Approximate values from a learned model for possibly hypothetical materials

Zr4RaN6 in Cmcm; ML-r²SCAN, quasi-harmonic to first order; mean linear thermal expansion coefficient at room temperature from r2SCAN 7.9 ppm/K
Nd5NS4 in P21/m; ML-r²SCAN; shear modulus 52 GPa
amorphous Ni46N24Pd23Al7; ML-r²SCAN (remark: a learned potential made the glass); formation energy E_f 0.04 eV atom⁻¹
PuKF4 in P4/mmm, at a temperature of 300 K; ML-r²SCAN+U; lattice thermal conductivity κ_pure of isotopically pure material 3.3 W/(m K)